Estimates, from a fitted model

Columns: ML-estimated melting temperature [K]; ML-estimated thermal conductivity [W/(m K)]; ML-estimated modulus of rigidity [GPa]
Na2Sn5 | 603 10.2 12.2
Bi2Co3SeO | 1060 1.15 29.8
Br2O7 | 260 3.15 9.2
ZnCs2O2 | 1000 1.05 13.0
LaSiNi4 | 1592 18.2 55
Pd2Rb | 1214 27.5 23.7
FeTbCs3I8 | 883 0.429 6.6
HfCr | 1978 18.4 50.1
PrRbO2 | 1996 2.57 41.1
SnV4O8 | 1917 3.89 74
SrGe2Te5 | 905 0.71 11.9
LuNaF4 | 1223 3.97 33.9
YGd | 1532 9.1 23.4
Ru8Tm26Ge9 | 1651 1.37 43.0
MgTb2Te4 [Fd-3m] | 1601 1.55 16.3
Ba3La2O6 | 2012 1.21 34.5